Estimates, from a fitted model

# ML-estimated mean atomic volume [Å^3]; ML-estimated hardness [GPa]
Zr$_2$AlC$_{0.9}$N$_{0.1}$: 16.9 5.6
W3Zn0.04Ni1.96N: 12.1 14.7
Y4In21Pd10: 21 3.66
Ga$_2$Pd$_4$Zr$_3$: 17.1 6.7
Ag$_3$Tb$_2$KS$_5$: 23 1.57
Mn$_2$PdF$_{12}$: 12.5 3.18
orthorhombic Na$_2$CsAuO$_2$ [#62]: 20 1.77
Yb$_4$Pt$_{0.02}$Sn$_{1.98}$S$_3$O$_7$: 14.9 6.3
O$_4$H$_7$BCl$_2$I$_2$: 15.4 0.94
Li$_{0.96}$Na$_{0.04}$TaO$_3$: 10.6 9.0
Hg$_2$P$_2$H$_2$O$_9$: 12.0 2.58
CaRu0.3Pt0.7O3: 11.4 10.5
HfH$_{20}$C$_8$Se$_2$Cl$_4$: 11.9 1.27
ScAlCu2 [Fm-3m]: 14.8 4.34
ZnLi$_4$N$_2$O$_8$: 9.8 1.65
Rb2LiNdAl2O6: 14.7 5.9